Estimated by a model fitted to DFT

NiAl(110) [Pm3̄m] on SrNb₄O₆(001) [P4/mmm]
functional: ML-estimated r2SCAN+rVV10
separation work: 1.5 J/m^2

I41md NbAs(001) on Pm-3n Mo3Ga(110)
functional: ML-estimated r2SCAN+rVV10
separation work: 4.9 J/m^2